Surrogate-model predictions

formula & symmetry & system & method & result \\
\hline
3C-SiC & - & vacancy-assisted Cr on Si sites (with V_Si) in the +1 charge state & ML-r2SCAN & activation energy for migration 5.66 eV \\
α-quartz SiO2 & - & nearest-neighbour pair of N substituting for O and an interstitial O atom & ML-estimated HSE06 & binding energy of the pair in charge state +1 2.53 eV \\
theta-Al2O3 & C2/m & Sb on Al's site next to Sb on Al's site & ML-HSE06 & complex binding energy for total charge -2 0.72 eV \\
In2O3 & - & W_In with a neighbouring V_In with charge 0, bixbyite & ML-predicted HSE06 & migration energy 3.35 eV \\